Estimates, from a fitted model

The ML-estimated bandgap of Si0.046Sn0.009Ge0.8883B0.0567 is 0.8 eV at ambient temperature.

The ML-estimated bulk modulus of LaSn2 is 56 GPa at ambient temperature.

The ML-estimated bandgap of NdAuO3 is 3.0 eV at ambient temperature.

The ML-estimated resistivity ρ of InNi4As2 is 95 μΩ·cm at ambient temperature.

The ML-estimated formation enthalpy per atom of GaAlS3 (Cc) is -1.11 eV/atom at ambient temperature.

The ML-estimated bandgap of SbIrS4 is 1.2 eV at ambient temperature.

The ML-estimated Debye temperature θ_D of Ta0.7Ru1.3 is 432 kelvins at ambient temperature.

The ML-estimated highest phonon frequency of InTe0.25Se0.75 (#225) is 126 wavenumbers at ambient temperature.

The ML-estimated formation enthalpy per atom of CrPb2 (#70) is -0.03 eV/atom at ambient temperature.

The ML-estimated thermal conductivity of K4FeTe3 is 1.15 W/(m K) at ambient temperature.

The ML-estimated formation enthalpy per atom of IOSb is -0.83 eV/atom at ambient temperature.

The ML-estimated shear modulus of Dy5Sm11O24 is 53 gigapascals at ambient temperature.

The ML-estimated bandgap of Al0.9Ga0.1As0.78Sb0.22 (#216) is 1.8 eV at ambient temperature.

The ML-estimated Debye temperature θ_D of Pd2AlTi is 238 kelvins at ambient temperature.

The ML-estimated bulk modulus of BaCuO3 is 78 GPa at ambient temperature.

The ML-estimated Debye temperature θ_D of Ta0.2025Rb0.6075CoSb is 219 kelvins at ambient temperature.